Estimates, from a fitted model

Each compound, then its ML-estimated Vickers hardness [GPa]
P0.9As0.1 = 4.3
Mn2.66Er0.3B2Rh4.7 = 7.7
Al1 Ba2 Na1 Si2 = 3.1
Co1 Cr1 Fe1 Mn1 Pd1 = 2.1
Bi1.3015Yb0.0685Sb0.55Pt = 4.6
Fe0.97Sb1.99As0.0062P0.0138O4 = 2.6
B12 Te1 = 29
Co2 Ge2 Sc1 = 6.7
Ce0.9Gd0.1N = 14
Y2.51Ni2Sn0.49 = 4.2
Fe0.02Pt0.99Pd0.06Se2 = 1.5
Fe1 Ni1 Rh1 S1 = 2.8
CrSi1.96C0.04 = 11
Co2 S3 = 6.7
Ta5SiB2 = 23
Rh4 V1 = 3.0
Bi2 Mn2 Yb1 = 1.8
Al0.98Ga0.02 = 1.1
Mn2 Rh3 = 3.8
CaPt6 = 3.4
tetragonal C4 Gd3 (space group P4/mnc) = 7.7
Ta0.9Pt0.1 = 6.7
B4 Co1 = 21
Mo0.3Ru0.7 = 6.1